Machine-learning estimates, not calculations

ordered Hf0.5Zr0.5O2 in Pc, No. 7, F-Fe pair (F_O–Fe_i), ordered alloy by ML-estimated HSE06 hybrid DFT (remark: shallow levels aren't counted) -> charge-state transition level (4+/3+) referenced to the VBM 1.66 eV
α-quartz SiO2, Se-Zr pair (Se_O–Zr_Si) by ML-HSE06 hybrid DFT (remark: shallow levels aren't counted) -> acceptor ionization energy (0/-) 7 eV
zinc-blende SiC, Be-Pt pair (Be_Si–Pt_C) by surrogate HSE06 hybrid DFT (remark: shallow levels aren't counted) -> acceptor ionization energy (0/-) 1.85 eV
wurtzite ZnO, Zr-Cu pair (Zr_Zn–Cu_i) by ML-HSE06 hybrid DFT (remark: shallow levels aren't counted) -> charge-state transition level (4+/3+) referenced to the VBM 0.18 eV
c-In2O3, Ag-Sr pair (Ag_In–Sr_In) by ML-HSE06 hybrid DFT (remark: shallow levels aren't counted) -> charge-state transition level (2-/3-) referenced to the VBM 1.99 eV
monoclinic ZrO2 in P21/c, In on Zr's site next to interstitial H by estimated HSE06 hybrid DFT (remark: shallow levels aren't counted) -> charge-state transition level (0/2-) referenced to the VBM 4.27 eV
InGaZnO4 in P2/m, No. 10, N-Sc pair (N_O–Sc_Zn), ordered alloy by surrogate HSE06 hybrid DFT (remark: shallow levels aren't counted) -> charge-state transition level (6+/5+) referenced to the VBM 0.1 eV
Si2N2O in Cmc21, No. 36, F-Li pair (F_O–Li_i) by estimated HSE06 hybrid DFT (remark: shallow levels aren't counted) -> charge-state transition level (0/2-) referenced to the VBM 6.02 eV